# Neural-network predictions for known or invented materials (not first-principles results)

formula  functional  ΔΦ (C relative to MnGa) [eV]
P63/mmc C(0001) on a P4/mmm MnGa(110) substrate, coincidence cell 3  ML-r2SCAN+rVV10  -0.09